Approximate values from a learned model:

Calculations on orthorhombic SrZnOS (Cmc2<sub>1</sub>, #36) with ML-r²SCAN yield a highest shear-mode piezoelectric charge coefficient of 12.8 pC/N.

With ML-rev-vdW-DF2, we obtain for monoclinic La<sub>4</sub>Ge<sub>7</sub>Te<sub>8</sub> (Cm, #8) a volume per atom of 28.9 A^3/atom.

With ML-r²SCAN, we obtain for monoclinic GaPt<sub>6</sub>Al<sub>2</sub> (C2/m, #12) an ε<sub>2</sub>^inter(1.25 eV) of 30.7.

With ML-r²SCAN, we obtain for monoclinic Ga<sub>2</sub>CuSi<sub>2</sub> (C2/m, #12) a C<sub>abs</sub>/V of a small sphere in water (700–1350 nm) of 3.73 μm²/μm³.